Neither calculated nor measured, every value below is a machine-learned model's estimate of what the named method would find. Some random noise has been added.

If ML-predicted HSE06 is used for a vacancy decorated with two S and two Al on adjacent substitutional sites in diamond-cubic germanium (remark: all defects neutral), the resulting total cluster binding energy is 5.05 eV.
With ML-predicted HSE06, the E<sub>b</sub> for neutral pair from neutral constituents (positive if bound) for O on Ge's site next to interstitial Nb in zinc-blende SiGe (F-43m, an ordered alloy) is 2.4 eV.
The ML-predicted HSE06 complex binding energy (energy released on pairing) for neutral defects for Zn on Ge's site next to interstitial Hf in diamond-cubic Ge (Fd-3m) is 1.6 eV.
This section concerns the Ti interstitial bound to a vacancy with one Se on neighbouring lattice sites in diamond-cubic germanium (remark: all defects neutral), whose binding energy of the added interstitial in ML-predicted HSE06 is 3.0 eV.
Next is interstitial Cu next to interstitial Ti in diamond-cubic Ge (Fd-3m), where ML-predicted HSE06 puts the E_bind (positive means attraction) for neutral defects at 0.76 eV.
Checked the ML-predicted HSE06 neutral-interstitial binding energy for the defect in diamond-cubic Ge (Fd-3m) made by adding B at an interstitial site to a vacancy with three Al on neighbouring lattice sites and got about 4.9 eV.
Density functional theory with ML-predicted HSE06 puts the incremental binding energy (separate cluster and interstitial minus the combined complex, all neutral) for the defect in diamond-cubic Ge (Fd-3m) made by adding a single F interstitial to the Mg3V cluster at about 3.8 eV.
With exchange and correlation described by ML-predicted HSE06, the association energy (neutral defects, positive = bound) for a substitutional hydrogen impurity complexed with a substitutional selenium impurity (HGe–SeGe) in diamond-cubic Ge is 2.2 eV.
For the complex binding energy (neutral defects, energy cost of separating the pair) of the Ti_Si-W_i associate in silicon, ML-predicted HSE06 yields 1.6 eV.
For a system consisting of a substitutional N impurity adjacent to Mo in an interstitial position in diamond cubic Si, the ML-predicted HSE06 E_b for neutral defects (energy released on pairing) is 1.9 eV.
